{"formula": "In2SiTe5", "sg": "C2, no. 5", "xc": "ML-r²SCAN+rVV10", "conduction-band effective mass [m₀]": 0.4}
{"formula": "BiTlSbS2O2", "sg": "P-1, no. 2", "xc": "ML-r²SCAN+rVV10", "conduction-band effective mass [m₀]": 0.5}
{"formula": "MoWHfO8", "sg": "R3, no. 146", "xc": "ML-DFT-r2SCAN", "conduction-band effective mass [m₀]": 2.0}
{"formula": "C14H20N2O2S", "sg": "R-3, no. 148", "xc": "ML-r²SCAN+rVV10", "conduction-band effective mass [m₀]": 7}
{"formula": "NaTl3W2O8", "sg": "P-3m1", "xc": "ML-DFT-r2SCAN", "conduction-band effective mass [m₀]": 1.0}
{"formula": "RbOH·3H2O", "sg": "P21/c, no. 14", "xc": "ML-r²SCAN+rVV10", "conduction-band effective mass [m₀]": 0.5}
{"formula": "Rb5Li2Ag3H10S10", "sg": "P-1", "xc": "ML-r²SCAN+rVV10", "conduction-band effective mass [m₀]": 0.5}
{"formula": "Zr2PbGeO8", "sg": "I-42m, no. 121", "xc": "ML-DFT-r2SCAN", "conduction-band effective mass [m₀]": 0.6}
{"formula": "NaCrTe2", "sg": "R-3m", "xc": "ML-r²SCAN+rVV10", "conduction-band effective mass [m₀]": 0.6}
{"formula": "CsRbZnF4", "sg": "Pnma", "xc": "ML-DFT-r2SCAN", "conduction-band effective mass [m₀]": 0.5}
{"formula": "In2Pb4S7", "sg": "R-3m, no. 166", "xc": "ML-r²SCAN+rVV10", "conduction-band effective mass [m₀]": 0.3}
{"formula": "CdBaAsI", "sg": "Amm2, no. 38", "xc": "ML-r²SCAN+rVV10", "conduction-band effective mass [m₀]": 0.24}
{"formula": "ordered Rb1.5Na1.5La3US8", "sg": "P1, no. 1", "xc": "ML-r²SCAN+rVV10", "conduction-band effective mass [m₀]": 11}
{"formula": "Bi2Ti4O11", "sg": "C2/m", "xc": "ML-DFT-r2SCAN", "conduction-band effective mass [m₀]": 1.6}
{"formula": "As14H8S2", "sg": "P21/c, no. 14", "xc": "ML-r²SCAN+rVV10", "conduction-band effective mass [m₀]": 0.9}
{"formula": "BVO4", "sg": "I-4m2", "xc": "ML-DFT-r2SCAN", "conduction-band effective mass [m₀]": 1.5}
{"formula": "Zn6Ga6PdO17", "sg": "P63/mmc", "xc": "ML-DFT-r2SCAN", "conduction-band effective mass [m₀]": 0.8}
{"formula": "Co4CdV4Ca7O24", "sg": "R3m, no. 160", "xc": "ML-r²SCAN+U", "conduction-band effective mass [m₀]": 3}
{"formula": "MnRuF5", "sg": "P212121", "xc": "ML-r²SCAN+U", "conduction-band effective mass [m₀]": 13}
{"formula": "PdHgCs2Cl6", "sg": "I4/mmm, no. 139", "xc": "ML-r²SCAN+rVV10", "conduction-band effective mass [m₀]": 0.8}
{"formula": "UAg2Cs2Te4", "sg": "C2/m, no. 12", "xc": "ML-r²SCAN+rVV10", "conduction-band effective mass [m₀]": 5}
{"formula": "B2PtPdO6", "sg": "C2/m, no. 12", "xc": "ML-DFT-r2SCAN", "conduction-band effective mass [m₀]": 1.8}
{"formula": "Sr2Ba2P2S", "sg": "P1, no. 1", "xc": "ML-r²SCAN+rVV10", "conduction-band effective mass [m₀]": 0.5}
{"formula": "BCl3O12", "sg": "P63/m, no. 176", "xc": "ML-DFT-r2SCAN", "conduction-band effective mass [m₀]": 0.9}
{"formula": "Na4MnFe3B4O12", "sg": "P1, no. 1", "xc": "ML-r²SCAN+U", "conduction-band effective mass [m₀]": 0.6}
{"formula": "RbTl2PuCl8", "sg": "P2/m", "xc": "ML-r²SCAN+rVV10", "conduction-band effective mass [m₀]": 12}
{"formula": "Ag12CuCa7F28", "sg": "P-1, no. 2", "xc": "ML-DFT-r2SCAN", "conduction-band effective mass [m₀]": 4}
{"formula": "AlPtTa", "sg": "F-43m, no. 216", "xc": "ML-DFT-r2SCAN", "conduction-band effective mass [m₀]": 0.25}
{"formula": "CsCoO3", "sg": "P-1", "xc": "ML-r²SCAN+U", "conduction-band effective mass [m₀]": 17}
{"formula": "tin(II) hydroxychloride (Sn(OH)Cl)", "sg": "Fmmm, no. 69", "xc": "ML-r²SCAN+rVV10", "conduction-band effective mass [m₀]": 0.4}
{"formula": "W2Zn3Sr3O12", "sg": "P4/mcc, no. 124", "xc": "ML-DFT-r2SCAN", "conduction-band effective mass [m₀]": 1.3}
{"formula": "NaRhSi2O6", "sg": "C2/c", "xc": "ML-DFT-r2SCAN", "conduction-band effective mass [m₀]": 2.2}